Formula, Theory, Remark, Result
interface of InGaAs (In content 62.5%) with InAs grown on GaAs(001), ML-HSE06+SOC, this method failed a lab check, band offset CBM(InAs) − CBM(In0.625Ga0.375As) -0.13 eV
interface of GaAsP (P content 37.5%) with InAlAs (In content 6.25%) grown on GaAs(001), ML-HSE06+SOC, this method failed a lab check, band offset CBM(In0.0625Al0.9375As) − CBM(GaAs0.625P0.375) -0.09 eV
interface of InP with In0.4375Ga0.5625As0.5625P0.4375 grown on GaSb(110), ML-HSE06+SOC, this method failed a lab check, band offset CBM(In0.4375Ga0.5625As0.5625P0.4375) − CBM(InP) -0.24 eV
GaAs0.3125Sb0.6875/GaAs0.5625Sb0.4375 on InAs(001), ML-HSE06+SOC, this method failed a lab check, band offset CBM(GaAs0.5625Sb0.4375) − CBM(GaAs0.3125Sb0.6875) -0.14 eV
interface of InAlN (In content 6.25%) with In0.1875Al0.1875Ga0.625N grown on GaN(0001), ML-HSE06+SOC, this method failed a lab check, band offset CBM(In0.1875Al0.1875Ga0.625N) − CBM(In0.0625Al0.9375N) -1.29 eV
interface of InGaAs (In content 50%) with AlGaAs (Al content 43.75%) grown on GaAs(001), ML-HSE06+SOC, this method failed a lab check, band offset CBM(Al0.4375Ga0.5625As) − CBM(In0.5Ga0.5As) 0.73 eV
interface of InGaAs (In content 6.25%) with Hg0.25Cd0.125Mg0.625S grown on InAs(001), ML-HSE06+SOC, this method failed a lab check, band offset CBM(Hg0.25Cd0.125Mg0.625S) − CBM(In0.0625Ga0.9375As) 0.38 eV
interface of ZnMgS (Zn content 93.75%) with GaPSb (Sb content 6.25%) grown on Ge(110), ML-HSE06+SOC, this method failed a lab check, band offset CBM(GaP0.9375Sb0.0625) − CBM(Zn0.9375Mg0.0625S) 0.12 eV
interface of AlGaSb (Al content 50%) with ZnCdSe (Zn content 68.75%) grown on In0.875Al0.125As(001), ML-HSE06+SOC, this method failed a lab check, band offset CBM(Zn0.6875Cd0.3125Se) − CBM(Al0.5Ga0.5Sb) -0.83 eV
interface of GaAsSb (Sb content 18.75%) with Zn0.375Cd0.25Mg0.375S0.125Se0.875 grown on InP(001), ML-HSE06+SOC, this method failed a lab check, band offset CBM(Zn0.375Cd0.25Mg0.375S0.125Se0.875) − CBM(GaAs0.8125Sb0.1875) 0.30 eV
interface of InGaAs (In content 75%) with InAlP (In content 62.5%) grown on InP(001), ML-HSE06+SOC, this method failed a lab check, band offset CBM(In0.625Al0.375P) − CBM(In0.75Ga0.25As) 0.92 eV
In0.375Al0.625N/Al0.0625Ga0.9375N on Al0.0625Ga0.9375N(0001), ML-HSE06+SOC, this method failed a lab check, band offset CBM(Al0.0625Ga0.9375N) − CBM(In0.375Al0.625N) 0.48 eV
interface of MgSSe (Se content 43.75%) with InGaAs (In content 50%) grown on GaAs0.625Sb0.375(110), ML-HSE06+SOC, this method failed a lab check, band offset CBM(In0.5Ga0.5As) − CBM(MgS0.5625Se0.4375) -0.94 eV
interface of GaAs with Zn0.1875Cd0.8125S0.6875Se0.3125 grown on In0.28Al0.72As(001), ML-HSE06+SOC, this method failed a lab check, band offset CBM(Zn0.1875Cd0.8125S0.6875Se0.3125) − CBM(GaAs) -0.30 eV
interface of InAsP (P content 93.75%) with GaSb grown on GaAs(001), ML-HSE06+SOC, this method failed a lab check, band offset CBM(GaSb) − CBM(InAs0.0625P0.9375) 0.35 eV
interface of In0.5625Al0.1875Ga0.25As0.4375P0.5625 with AlGaSb (Al content 75%) grown on InP(110), ML-HSE06+SOC, this method failed a lab check, band offset CBM(Al0.75Ga0.25Sb) − CBM(In0.5625Al0.1875Ga0.25As0.4375P0.5625) 0.43 eV
interface of In0.125Al0.6875Ga0.1875Sb with InP grown on GaSb(001), ML-HSE06+SOC, this method failed a lab check, band offset CBM(InP) − CBM(In0.125Al0.6875Ga0.1875Sb) -0.95 eV
interface of ZnS0.625Se0.125Te0.25 with In0.25Ga0.75As0.6875P0.3125 grown on GaAs(001), ML-HSE06+SOC, this method failed a lab check, band offset CBM(In0.25Ga0.75As0.6875P0.3125) − CBM(ZnS0.625Se0.125Te0.25) -0.28 eV
interface of GaSb with CdSSe (Se content 18.75%) grown on InAs(001), ML-HSE06+SOC, this method failed a lab check, band offset CBM(CdS0.8125Se0.1875) − CBM(GaSb) -0.61 eV
interface of GaAsSb (Sb content 31.25%) with Hg0.1875Zn0.5625Mg0.25S grown on Si0.9375Ge0.0625(110), ML-HSE06+SOC, this method failed a lab check, band offset CBM(Hg0.1875Zn0.5625Mg0.25S) − CBM(GaAs0.6875Sb0.3125) -0.10 eV
interface of AlSb with InAlAs (In content 12.5%) grown on InAs(001), ML-HSE06+SOC, this method failed a lab check, band offset CBM(In0.125Al0.875As) − CBM(AlSb) -0.52 eV
In0.1875Al0.75Ga0.0625As0.1875P0.8125/ZnS0.375Se0.3125Te0.3125 on Si0.75Ge0.25(001), ML-HSE06+SOC, this method failed a lab check, band offset CBM(ZnS0.375Se0.3125Te0.3125) − CBM(In0.1875Al0.75Ga0.0625As0.1875P0.8125) 0.19 eV
interface of In0.75Al0.25As0.625P0.375 with In0.25Al0.1875Ga0.5625As grown on InP(001), ML-HSE06+SOC, this method failed a lab check, band offset CBM(In0.25Al0.1875Ga0.5625As) − CBM(In0.75Al0.25As0.625P0.375) -0.06 eV
interface of GaAsP (P content 12.5%) with SiGe (Ge content 25%) grown on GaAs(001), ML-HSE06+SOC, this method failed a lab check, band offset CBM(Si0.75Ge0.25) − CBM(GaAs0.875P0.125) -0.52 eV